compound & space group & case & functional & remark & result \\
\hline
Al$_{0.5625}$Ga$_{0.4375}$N/In$_{0.0625}$Al$_{0.9375}$N, strained to Al$_{0.6875}$Ga$_{0.3125}$N (10$\bar{1}$0) & - & - & ML-HSE06 + spin-orbit coupling & this method failed a lab check & barrier height for holes going from the first layer to the second layer 0.2 eV \\
TaPd$_{2}$Si$_{2}$ & I4/mmm, tetragonal & paired Si-on-Pd and Pd-on-Si antisites, charge: 0 & ML-r2SCAN & - & total energy change on exchanging the positions of two nearby atoms 2.0 eV \\
Yb$_{3}$Sn$_{2}$SbIr$_{3}$ & P3m1, trigonal & - & ML-r2SCAN & - & predicted energy gap 0.0 eV \\
Ta$_{2}$Mn$_{4}$Al$_{3}$C$_{3}$ & C2/c, monoclinic & - & ML-PBEsol & - & shear modulus G 129 GPa \\
NiSi$_{64}$ & R$\bar{3}$m, rhombohedral & - & ML-r2SCAN & - & average LTC at 300 K excluding isotope scattering, from r2SCAN Boltzmann transport calculations 33 W/(m·K) \\
AlSiC & Cc & (33-1) surface & ML-r2SCAN & - & vacuum work function 4.3 eV \\
Y2TeO2 & Pnma & temperature: 300 & ML-r2SCAN & - & average LTC at 300 K excluding isotope scattering, from r2SCAN Boltzmann transport calculations 4 W/(m·K) \\
CoIn2 on InGaP2(110) & - & - & ML-r2SCAN with HSE06 band edges & this method failed a lab check & electron injection barrier 0.9 eV \\
largely disordered LuTi on Al$_{2}$O$_{3}$ & - & - & ML-r2SCAN & a learned potential made the glass & unrelaxed W$_{sep}$ 4.7 J/m² \\
FeCoO$_{3}$ & P2$_{1}$/c, monoclinic & interstitial O diffusion, ion charge: -2, path: the easiest & ML-r2SCAN+U on a learned potential's paths & - & activation barrier for hopping 0.9 eV \\
Sr$_{4}$AlNbO$_{8}$ & P2$_{1}$/c, monoclinic & V$_\text{O}$, in the growth environment that most promotes this defect & ML-r2SCAN with HSE06 band edges & further charges may be stable & formation energy (E$_{F}$ = E$_{g}$/2) -0.9 eV \\
Cu$_{2}$ZrSeS$_{2}$ & C2/m, monoclinic & - & ML-r2SCAN+rVV10 & - & average LTC at 300 K excluding isotope scattering, from r2SCAN Boltzmann transport calculations 1.9 W/(m·K) \\
glassy (HfO$_{2}$)$_{0.75}$(TiO$_{2}$)$_{0.25}$ & - & - & ML-r2SCAN with HSE06's shift & a learned potential made the glass; this method failed a lab check & predicted optical band gap E$_{g}$ from the Tauc plot 4.3 eV \\
AlRu(010) & Cmcm, orthorhombic & - & ML-r2SCAN & - & specific surface energy 2.1 J/m² \\
CaSn$_{2}$GeTe$_{4}$ & P2/m, monoclinic & - & ML-r2SCAN+rVV10 & - & bulk modulus K 47 GPa \\
Mg$_{6}$ZnHgSe$_{8}$ & Pnna, orthorhombic & - & ML-HSE06 & - & predicted energy gap 2.5 eV \\